{"compound": "Rb3GdY2O6", "space_group": "C2/m", "system": "(001) surface", "method": "ML-r2SCAN", "ionization energy [eV]": 1.57}
{"compound": "single-layer ZrNCl on a Cu₃Au(111) electrode", "method": "ML-r²SCAN+rVV10", "unrelaxed work of separation [J/m²]": 0.35}
{"compound": "Bi", "space_group": "C2/m", "system": "dilute Rh solute", "method": "ML-r²SCAN+rVV10", "heat of solution from its element [eV]": 0.68}
{"compound": "CuAu(101) on Ti2N(111) (anti-rutile structure)", "method": "ML-r²SCAN+rVV10", "remark": "this method failed a lab check", "work of separation [J/m²]": 2.70}
{"compound": "MgAl₃", "space_group": "Pm3̄m", "system": "(210) surface", "method": "an ML model of the study of adsorption in HSE06 (starting from r²SCAN's structures)", "adsorption energy of CO by HSE06 [eV]": -0.68}
{"compound": "β-Ga₂O₃/β-Al₀.₇₅In₀.₅Ga₀.₇₅O₃ on β-Al₂O₃(010)", "method": "an ML model of a dielectric-dependent hybrid + SOC", "remark": "this method failed a lab check", "hole barrier from the first layer into the second [eV]": -0.13}
{"compound": "CaNb4O11", "space_group": "P6322", "system": "neutral O vacancy, O-rich", "method": "ML-r2SCAN", "formation energy [eV]": 4.60}
{"compound": "In0.125Ga0.875P/In0.5Ga0.5As0.125P0.875 on In0.4375Ga0.5625As(001)", "method": "ML-HSE06 + SOC", "remark": "this method failed a lab check", "hole barrier from the first layer into the second [eV]": 0.13}